Pb2AcBr2F5 in P63/mmc, No. 194 | ML-r²SCAN+rVV10 | average electron effective mass 0.5 m_e
KHTeO3 in P-1 | ML-DFT-r2SCAN | average electron effective mass 1.2 m_e
CsSeO3F in P21/c | ML-DFT-r2SCAN | average electron effective mass 0.8 m_e
FePb2NbO6 in P21/c, No. 14 | ML-DFT-r2SCAN | average electron effective mass 4 m_e
ZnTeO3·H2O in P212121, No. 19 | ML-DFT-r2SCAN | average electron effective mass 2.2 m_e
Ra2TeSeS4 in P-42m | ML-DFT-r2SCAN | average electron effective mass 0.4 m_e
RaVF6 in C2/m, No. 12 | ML-r²SCAN+U+rVV10 | average electron effective mass 17 m_e
RbTlF4 in Pbcm, No. 57 | ML-DFT-r2SCAN | average electron effective mass 0.7 m_e